compound	symmetry	case	functional	result
Tm$_{2}$Ru$_{2}$Cd intermetallic	P4/mbm	-	ML-r²SCAN	average interband contribution to Im(ε) in the 800–2500 nm range 38.5
Fm-3m KBr(100) on R-3m CuRhO2(01-12)	-	-	ML-r2SCAN+rVV10	dipole-induced potential shift at the interface -1.56 eV
Fe$_{4}$GeO$_{8}$	C2/m	(010) slab	ML-r²SCAN	filled surface-state position with respect to the VB maximum 0.269 eV
Mn3SnHg2P2O8	P1	-	ML-r²SCAN	summed IR intensity ΣI_IR 10875 km/mol
NiSiF6	#2	-	ML-r2SCAN+U	ρ 3.87 g/cm³
SrBa2PdCu6B2	R-3m	-	ML-r²SCAN	Poisson's ratio 0.334
Gd2Pt2Cd	P4/mbm	-	ML-r²SCAN	stiffness matrix element C$_{11}$ 137 GPa
Pm-3m NiAl(110) on Pm-3m RbGeI3(110)	-	-	ML-r2SCAN+rVV10	dipole-induced potential shift at the interface -0.19 eV